Estimates, from a fitted model

# ML-estimated tensile modulus [GPa]; ML-estimated point of fusion [kelvin]; ML-estimated α_L [10⁻⁶/K]
Fe6Al16Si7, 190, 1249, 12.3
TbIn5Hf3Cu6, 140, 1365, 13.4
Ba0.85La0.15B6, 290, 2743, 5.7
Fe2EuClO4, 100, 1574, 10.2
H11O3IN2, 24, 472, 28.4
BaCu0.4K1.6S2, 42, 1278, 23.0
La2TiZnSb2, 100, 1689, 12.7
Nb0.7Ti0.3B1.99, 570, 3324, 6.9
MoZr5C6, 410, 3220, 7.3
NbLi7Sb4, 50, 1105, 22.8
LiZrNbHfSiC5, 290, 2320, 8.4
Zr0.8Gd0.2O1.926, 220, 2435, 8.1
LaLu2NbO7, 190, 2332, 9.3
Fe4LaB12, 380, 2139, 7.6
Sn4Cu3SrO12, 230, 1759, 8.4
Ga2.44Ge0.56Fe, 160, 1007, 14.7